Machine-learning estimates, not calculations

[ML-predicted r²SCAN+rVV10] cubic CoGa(111)/monoclinic Ta₂O₅(110) interface (remark: this method failed a lab check: work of separation): work of separation = 1.7 J/m²
[ML-predicted r²SCAN+rVV10] cubic YB₁₂(111)/bcc Mo(111) interface: work of separation = 5.1 J/m²